At the ML-HSE06 + SOC level, Al0.25Ga0.75As/In0.5625Ga0.4375P on GaAs(110) (remark: this method failed a lab check) shows a VBM of Al0.25Ga0.75As relative to In0.5625Ga0.4375P of 0.29 eV.
At the ML-HSE06 + SOC level, In0.125Al0.8125Ga0.0625N/GaN on AlN(0001) (remark: this method failed a lab check) shows a VBM of In0.125Al0.8125Ga0.0625N relative to GaN of -0.48 eV.
At the ML-HSE06 + SOC level, GaSb/In0.25Al0.25Ga0.5As0.5Sb0.5 on In0.375Al0.625Sb(001) (remark: this method failed a lab check) shows a VBM of GaSb relative to In0.25Al0.25Ga0.5As0.5Sb0.5 of 0.22 eV.
At the ML-HSE06 + SOC level, In0.3125Ga0.6875N/Al0.3125Ga0.6875N on GaN(0001) (remark: this method failed a lab check) shows a VBM of In0.3125Ga0.6875N relative to Al0.3125Ga0.6875N of 0.59 eV.
At the ML-HSE06 + SOC level, InxGa1−xP (x = 0.3125)/InxGa1−xP (x = 0.375) on AlP(110) (remark: this method failed a lab check) shows a VBM of In0.3125Ga0.6875P relative to In0.375Ga0.625P of -0.03 eV.
At the ML-HSE06 + SOC level, In0.0625Al0.9375P/Si0.5Ge0.5 on AlAs0.5P0.5(110) (remark: this method failed a lab check) shows a VBM of In0.0625Al0.9375P relative to Si0.5Ge0.5 of -1.21 eV.
According to ML-HSE06 + SOC, InP/In0.3125Al0.5625Ga0.125P on In0.375Ga0.625As(001) (remark: this method failed a lab check) has a VBM of InP relative to In0.3125Al0.5625Ga0.125P of 0.13 eV.
According to ML-HSE06 + SOC, AlP/Hg0.5Zn0.4375Cd0.0625S on GaP(001) (remark: this method failed a lab check) has a VBM of AlP relative to Hg0.5Zn0.4375Cd0.0625S of -0.05 eV.
According to ML-HSE06 + SOC, MgS0.1875Se0.8125/AlAs0.5625Sb0.4375 on InP(001) (remark: this method failed a lab check) has a VBM of MgS0.1875Se0.8125 relative to AlAs0.5625Sb0.4375 of -2.05 eV.
At the ML-HSE06 + SOC level, InxGa1−xP (x = 0.25)/GaAs1−xSbx (x = 0.375) on GaAs(001) (remark: this method failed a lab check) shows a VBM of In0.25Ga0.75P relative to GaAs0.625Sb0.375 of -0.92 eV.
According to ML-HSE06 + SOC, InxGa1−xP (x = 0.6875)/Hg0.125Zn0.875S0.125Se0.875 on ZnTe(001) (remark: this method failed a lab check) has a VBM of In0.6875Ga0.3125P relative to Hg0.125Zn0.875S0.125Se0.875 of 0.28 eV.
According to ML-HSE06 + SOC, Ge/In0.75Al0.25As0.3125P0.6875 on Ge(110) (remark: this method failed a lab check) has a VBM of Ge relative to In0.75Al0.25As0.3125P0.6875 of 0.79 eV.
At the ML-HSE06 + SOC level, In0.5625Al0.0625Ga0.375P/Al0.6875Ga0.3125As on Ge(110) (remark: this method failed a lab check) shows a VBM of In0.5625Al0.0625Ga0.375P relative to Al0.6875Ga0.3125As of -0.09 eV.
According to ML-HSE06 + SOC, MgS0.75Se0.0625Te0.1875/In0.875Al0.125P0.8125Sb0.1875 on In0.75Ga0.25As(001) (remark: this method failed a lab check) has a VBM of MgS0.75Se0.0625Te0.1875 relative to In0.875Al0.125P0.8125Sb0.1875 of -1.21 eV.
At the ML-HSE06 + SOC level, Zn0.5Mg0.5S0.625Se0.375/MgS on Al0.6875Ga0.3125P0.625Sb0.375(110) (remark: this method failed a lab check) shows a VBM of Zn0.5Mg0.5S0.625Se0.375 relative to MgS of 0.86 eV.
According to ML-HSE06 + SOC, InxAl1−xSb (x = 0.125)/Hg0.1875Mg0.8125Se0.875Te0.125 on GaSb(110) (remark: this method failed a lab check) has a VBM of In0.125Al0.875Sb relative to Hg0.1875Mg0.8125Se0.875Te0.125 of 1.60 eV.
According to ML-HSE06 + SOC, GaAs1−xPx (x = 0.6875)/InxGa1−xP (x = 0.3125) on GaAs(110) (remark: this method failed a lab check) has a VBM of GaAs0.3125P0.6875 relative to In0.3125Ga0.6875P of 0.20 eV.
At the ML-HSE06 + SOC level, In0.375Ga0.625P0.5Sb0.5/In0.625Ga0.375As0.5P0.5 on InAs0.5Sb0.5(001) (remark: this method failed a lab check) shows a VBM of In0.375Ga0.625P0.5Sb0.5 relative to In0.625Ga0.375As0.5P0.5 of 0.23 eV.
According to ML-HSE06 + SOC, ZnxCd1−xSe (x = 0.1875)/Al0.4375Ga0.5625As0.25Sb0.75 on GaAs(001) (remark: this method failed a lab check) has a VBM of Zn0.1875Cd0.8125Se relative to Al0.4375Ga0.5625As0.25Sb0.75 of -1.40 eV.
At the ML-HSE06 + SOC level, Al0.0625Ga0.9375As0.25Sb0.75/InxAl1−xAs (x = 0.875) on GaAs(110) (remark: this method failed a lab check) shows a VBM of Al0.0625Ga0.9375As0.25Sb0.75 relative to In0.875Al0.125As of 0.61 eV.
According to ML-HSE06 + SOC, In0.9375Ga0.0625As0.9375P0.0625/In0.3125Al0.6875As0.25Sb0.75 on InP(001) (remark: this method failed a lab check) has a VBM of In0.9375Ga0.0625As0.9375P0.0625 relative to In0.3125Al0.6875As0.25Sb0.75 of -0.41 eV.
At the ML-HSE06 + SOC level, InAs/GaAs1−xPx (x = 0.4375) on InP(110) (remark: this method failed a lab check) shows a VBM of InAs relative to GaAs0.5625P0.4375 of 0.18 eV.
At the ML-HSE06 + SOC level, In0.375Al0.625N/Al0.125Ga0.875N on AlN(0001) (remark: this method failed a lab check) shows a VBM of In0.375Al0.625N relative to Al0.125Ga0.875N of 0.23 eV.
At the ML-HSE06 + SOC level, In0.3125Al0.5Ga0.1875As/GaAs1−xSbx (x = 0.5) on InP(001) (remark: this method failed a lab check) shows a VBM of In0.3125Al0.5Ga0.1875As relative to GaAs0.5Sb0.5 of -0.60 eV.